## rhombohedral NiGeO3 [No. 148], neutral O monovacancy, O-rich
ML-r²SCAN results
formation energy: 4.87 eV

## triclinic ZrSc8Am7O24 [No. 2], neutral O monovacancy, O-rich
ML-r²SCAN results
formation energy: 5.77 eV

## tetragonal FeMnNaSiP3O10 [No. 82], neutral O monovacancy, O-rich
ML-r2SCAN+U results
formation energy: 4.55 eV

## tetragonal Zr7HfN8 [No. 123], neutral N monovacancy, N-rich
ML-r²SCAN results
formation energy: 2.90 eV

## orthorhombic NbCu2CsTe4 [No. 40], neutral Te monovacancy, Te-rich
ML-r2SCAN+rVV10 results
formation energy: 3.26 eV

## AlBO3 [R-3c], neutral O vacancy, O-rich
ML-r2SCAN+rVV10 results
formation energy: 7.30 eV

## trigonal Hf2Lu2N [No. 164], neutral Lu monovacancy, Lu-rich
ML-r²SCAN results
formation energy: 2.71 eV

## orthorhombic ScCGe [No. 62], neutral Sc monovacancy, Sc-rich
ML-r²SCAN results
formation energy: 4.73 eV

## TiV3O6 [R3], neutral O vacancy, O-rich
ML-r²SCAN results
formation energy: 5.92 eV

## La4C2N5 [C2/m], neutral N vacancy, N-rich
ML-r²SCAN results
formation energy: 2.21 eV

## Sc3SbTe3 [Pm-3m], neutral Sc vacancy, Sc-rich
ML-r²SCAN results
formation energy: 3.27 eV

## triclinic KBiO5S [No. 2], neutral O monovacancy, O-rich
ML-r²SCAN results
formation energy: 2.67 eV

## monoclinic SnCr8Ti7O28 [No. 4], neutral Cr monovacancy, Cr-rich
ML-r2SCAN+U results
formation energy: 6.47 eV

## tetragonal ZnBaPF [No. 129], neutral Ba monovacancy, Ba-rich
ML-r²SCAN results
formation energy: 5.77 eV

## HgBe7Te8 [P-42m], neutral Te vacancy, Te-rich
ML-r²SCAN results
formation energy: 1.97 eV

## orthorhombic Ga4Sn4La3 [No. 71], neutral La monovacancy, La-rich
ML-r²SCAN results
formation energy: 3.08 eV

## LiCaSb [F-43m], neutral Li vacancy, Li-rich
ML-r2SCAN+rVV10 results
formation energy: 1.85 eV

## SrLa [Cmcm], neutral La vacancy, La-rich
ML-r²SCAN results
formation energy: 1.15 eV

## tetragonal AlInRh2 [No. 123], neutral Al monovacancy, Al-rich
ML-r²SCAN results
formation energy: 2.70 eV

## rhombohedral Bi3In2 [No. 148], neutral In monovacancy, In-rich
ML-r²SCAN results
formation energy: 0.40 eV

## orthorhombic MoSe3 (molybdenum triselenide) [No. 71], neutral Se monovacancy, Se-rich
ML-r2SCAN+rVV10 results
formation energy: 1.43 eV

## orthorhombic Fe4Sr4O11 [No. 58], neutral O monovacancy, O-rich
ML-r2SCAN+U results
formation energy: 0.89 eV

## orthorhombic PdGe2 [No. 62], neutral Pd monovacancy, Pd-rich
ML-r²SCAN results
formation energy: 1.94 eV

## cubic MoCaSr2S6 [No. 225], neutral Mo monovacancy, Mo-rich
ML-r²SCAN results
formation energy: 4.66 eV

## tetragonal PdMg3Ba2Ge4 [No. 115], neutral Ge monovacancy, Ge-rich
ML-r²SCAN results
formation energy: 0.78 eV

## monoclinic Zn3MgCa8P4Te6 [No. 6], neutral P monovacancy, P-rich
ML-r2SCAN+rVV10 results
formation energy: 3.05 eV

## BaAu3GaS4 [P4/nmm], neutral Au vacancy, Au-rich
ML-r2SCAN+rVV10 results
formation energy: 0.73 eV

## hexagonal Al3MgLa5 [No. 193], neutral La monovacancy, La-rich
ML-r²SCAN results
formation energy: 1.38 eV

## orthorhombic W2O11P2 [No. 58], neutral O monovacancy, O-rich
ML-r²SCAN results
formation energy: 3.46 eV

## triclinic SrBa3Sb2O9 [No. 2], neutral O monovacancy, O-rich
ML-r²SCAN results
formation energy: 3.61 eV

## tetragonal ReEu3O6 [No. 111], neutral O monovacancy, O-rich
ML-r²SCAN results
formation energy: 4.78 eV

## tetragonal Fe3N2 [No. 139], neutral Fe monovacancy, Fe-rich
ML-r²SCAN results
formation energy: 0.52 eV